{"compound": "Ge6Hg2O", "space_group": "Imma", "method": "ML-r²SCAN", "compression modulus [GPa]": 50.6}